Estimates for ideal, clean interfaces

Within estimated r2SCAN+rVV10, TiAl(101) on HfO2(001) (baddeleyite structure) (remark: this method failed a lab check: a work of adhesion's change between two substrates) is found to have an ideal work of separation (W_sep) of 2 J m-2.

Within estimated r2SCAN+rVV10, a Zr(10-11)/Rh2P(111) junction is found to have a separation work of 3.9 J m-2.